Machine-learning estimates for possibly hypothetical materials

When the (001) surface of TiMoRuTe in P4/nmm is calculated with ML-RPBE, the RPBE adsorption energy of C is 3.19 eV.
We ran ML-RPBE on a (1 1 2) slab of tetragonal Ca₄Sb₂N in No. 139 and found that its RPBE adsorption energy of H is -0.63 eV.
We ran ML-RPBE on a (1 0 0) slab of tetragonal In₃BAs₃P in No. 83 and found that its energy of adsorption of NH₂ (GGA-RPBE) is 0.05 eV.
We ran ML-RPBE on the (100) surface of TaBO4 in I-4 and found that its RPBE adsorption energy of N is 2.51 eV.
We ran ML-r2SCAN on a (0001) slab of rhombohedral Sc₃TaC₂N₂ in No. 166 and found that its DFT-r2SCAN adsorption energy of atomic oxygen is -1.25 eV.
When the (001) surface of SrMg8Rh4 in I4/mmm is calculated with ML-RPBE, the RPBE adsorption energy of H is -0.44 eV.
We ran ML-RPBE on a (101̄1) slab of hexagonal CeNiAs in No. 187 and found that its RPBE adsorption energy of N is -1.34 eV.
When a (0001) slab of trigonal ScGeSe₃ in No. 162 is calculated with an ML model of the study of adsorption in HSE06 (starting from r²SCAN+rVV10's structures), the CO adsorption energy (HSE06) is -0.05 eV.
When a (1 0 0) slab of orthorhombic Sc₃RhO in No. 63 is calculated with ML-r2SCAN, the energy of adsorption of OH (r²SCAN meta-GGA) is -2.88 eV.
When a (1 0 3) slab of tetragonal LaIrSiP in No. 129 is calculated with an ML model of the study of adsorption in HSE06+D4 (starting from r²SCAN's structures), the NH₃ adsorption energy (HSE06+D4) is -1.17 eV.
We ran ML-RPBE on a (1 0 7) slab of tetragonal HfZnAl₂ in No. 139 and found that its RPBE adsorption energy of H is -0.40 eV.
When a (1 1 0) slab of half-Heusler LuAuSn is calculated with ML-RPBE, the RPBE adsorption energy of C is 3.07 eV.
We ran ML-RPBE on the (211) surface of Zr6AuZn in Pm-3 and found that its RPBE adsorption energy of H is -0.94 eV.
We ran ML-r2SCAN on a (0 0 1) slab of orthorhombic La₂Ga₅Pd₅ in No. 47 and found that its DFT-r2SCAN adsorption energy of atomic hydrogen is -0.48 eV.
When a (0 1 0) slab of orthorhombic Ba₂GaN in No. 63 is calculated with ML-r2SCAN, the DFT-r2SCAN adsorption energy of atomic hydrogen is -0.64 eV.
When a (112̄1) slab of hexagonal Ir₂PtZn₆ in No. 191 is calculated with ML-r2SCAN, the energy of adsorption of H₂O (r²SCAN meta-GGA) is -0.60 eV.
We ran an ML model of the study of adsorption in HSE06 (starting from r²SCAN's structures) on the (110) surface of Ta6Al2V2Mo in P42/mmc and found that its HSE06-calculated hydrogen adsorption energy ΔE_H is -1.15 eV.
When a (1 0 0) slab of orthorhombic MgPd₄Au in No. 65 is calculated with ML-BEEF-vdW, on RPBE's structures, the S adsorption energy (BEEF-vdW) is -1.47 eV.
When the (011) surface of Na3Sr2TaO6 in Fddd is calculated with an ML model of the study of adsorption in HSE06+D4 (starting from r²SCAN's structures), the E_ads(H) from HSE06+D4 is 0.32 eV.
We ran ML-r2SCAN on a (0 0 1) slab of orthorhombic TaFeNi₂ in No. 59 and found that its DFT-r2SCAN adsorption energy of atomic oxygen is -1.38 eV.
When a (1 0 0) slab of monoclinic YAsSi₄ in No. 11 is calculated with an ML model of the study of adsorption in HSE06+D4 (starting from r²SCAN+rVV10's structures), the E_ads(S) from HSE06+D4 is -1.61 eV.
We ran ML-RPBE on a (1 1 2) slab of tetragonal Fe₄CdW₃ in No. 123 and found that its RPBE adsorption energy of H is -0.70 eV.
When the (11-20) surface of PrBi3O6 in R-3 is calculated with ML-RPBE, the energy of adsorption of CO (GGA-RPBE) is -0.13 eV.
When a (1 0 1) slab of orthorhombic Pb₂PtO₆ in No. 58 is calculated with an ML model of the study of adsorption in HSE06+D4 (starting from r²SCAN's structures), the NH₃ adsorption energy (HSE06+D4) is -1.82 eV.
When the (201) surface of Sc7Pd3H8 in P4/mmm is calculated with an ML model of the study of adsorption in HSE06+D4 (starting from r²SCAN's structures), the E_ads(O) from HSE06+D4 is -2.84 eV.
We ran an ML model of the study of adsorption in HSE06+D4 (starting from r²SCAN+rVV10's structures) on a (101̄2) slab of trigonal Mg₂Hf₂HgB₇ in No. 164 and found that its E_ads(H) from HSE06+D4 is -1.13 eV.
When the (001) surface of La2CoVO6 in P21/c is calculated with an ML model of the study of adsorption in HSE06 (starting from r²SCAN's structures), the OH adsorption energy (HSE06) is -0.55 eV.
We ran an ML model of the study of adsorption in HSE06+D4 (starting from r²SCAN's structures) on a (1 1 0) slab of tetragonal HfScC₂ in No. 123 and found that its E_ads(N) from HSE06+D4 is -1.85 eV.
We ran ML-r2SCAN on a (1 3 1) slab of orthorhombic Ti₂CoAl₃ in No. 65 and found that its DFT-r2SCAN adsorption energy of atomic oxygen is -2.74 eV.
We ran ML-RPBE on a (213̄1) slab of hexagonal tungsten diboride (WB₂) in No. 191 and found that its RPBE adsorption energy of O is -0.74 eV.
We ran ML-RPBE on a (2 0 1̄) slab of monoclinic Rh₈Ga₂Te in No. 12 and found that its RPBE adsorption energy of H is -0.45 eV.
When a (0 1 0) slab of monoclinic NaAu₄Ga₂ in No. 14 is calculated with ML-RPBE, the RPBE adsorption energy of N is 1.51 eV.